Properties predicted by machine learning for materials that may not exist.

(30-31)-oriented hexagonal LaHg2 surface (P6_3/mmc)
functional: ML-r2SCAN meta-GGA
specific surface energy: 0.82 J m⁻²